* PdGe deposited on AlGaN2(10-10): ML-r²SCAN with HSE06 band edges (remark: this method failed a lab check) electron barrier 2.0 eV